| crystal | space group | theory | static dielectric constant |
|---|---|---|---|
| Ca1 Co9 Cu7 H1 O20 P1 | P2₁2₁2₁, No. 19 | ML-r2SCAN+U and HSE06 | 11 |
| Ag1 In1 S4 Sn1 | I4̄, No. 82 | ML-r2SCAN and r2SCAN+rVV10 | 9 |
| Lu2HfAl2Se4S4 | C2/c | ML-r2SCAN and r2SCAN+rVV10 | 13 |
| Cd1 Ge1 Li2 S4 | I4̄, No. 82 | ML-r2SCAN and r2SCAN+rVV10 | 8 |
| La1 O4 Sb1 | Pna2₁, No. 33 | ML-HSEsol | 16 |
| Ge1 O6 Ta2 | Cc, No. 9 | ML-r2SCANh | 33 |
| Cr1 Fe1 O3 | R32, No. 155 | ML-r2SCAN+U and HSE06 | 16 |
| Fe1 Ni1 O12 Pa4 | Cmmm, No. 65 | ML-r2SCAN+U and HSE06 | 24 |
| Ga1 O3 P1 | P1̄, No. 2 | ML-r2SCAN+U and HSE06 | 9 |
| Hg2 In2 O5 | Pbam, No. 55 | ML-PBE0 | 12 |
| Hf3 O7 | C2/m, No. 12 | ML-r2SCAN+U and r2SCAN+U+rVV10 | 16 |
| Ba4PaSbO9 | Ima2 | ML-r2SCAN meta-GGA | 19 |
| Ag1 Na1 Se3 Zr1 | P2₁/m, No. 11 | ML-r2SCAN meta-GGA | 23 |
| SrPa2SiO8 | C2/m | ML-r2SCAN meta-GGA | 20 |
| Mo1 N2 O8 | Pc, No. 7 | ML-r2SCAN and r2SCAN+rVV10 | 5.3 |
| Ca2 Hf7 O16 | R3̄, No. 148 | ML-r2SCAN meta-GGA | 19 |
| PbGe3O8 | P-3m1 | ML-r2SCANh | 12 |
| Mg1 O25 Ti14 | C2/c, No. 15 | ML-r2SCAN+U and HSE06 | 24 |
| Cs2 In2 Mg1 | Cmcm, No. 63 | ML-r2SCAN and r2SCAN+rVV10 | 15 |
| RbBr | Pm-3m | ML-r2SCAN and r2SCAN+rVV10 | 6.5 |
| Cr1 Ge1 O5 Ru1 | P1̄, No. 2 | ML-r2SCAN+U and HSE06 | 11 |
| Ba4 Mn9 O24 Sr2 | Pm, No. 6 | ML-r2SCAN+U, with HSE06's ε∞ | 18 |
| B10 O17 Sr2 | P1̄, No. 2 | ML-r2SCAN meta-GGA | 5.8 |
| As1 Ga1 Te1 Zn1 | R3m, No. 160 | ML-HSEsol | 12 |
| Bi2 Nd4 S9 | P3̄c1, No. 165 | ML-r2SCAN meta-GGA | 23 |
| F12 Si1 Te2 | Pnnm, No. 58 | ML-r2SCAN meta-GGA | 6.3 |
| Mg3Ga2Hg3Au2S10 | I-4 | ML-r2SCAN and r2SCAN+rVV10 | 13 |
| H₁₈C₉N₆O₅ | P2₁, No. 4 | ML-r2SCAN meta-GGA | 4.1 |
| La4 Ni1 O8 | Cmmm, No. 65 | ML-r2SCAN+U and HSE06 | 28 |
| Mn2HfTiO6 | R3 | ML-r2SCAN+U and HSE06 | 29 |
| Cu2 La2 O10 Rb2 Rh1 V1 | P2₁/c, No. 14 | ML-r2SCAN meta-GGA | 18 |
| RbCa(CO3)F | P-6c2 | ML-r2SCAN meta-GGA | 7 |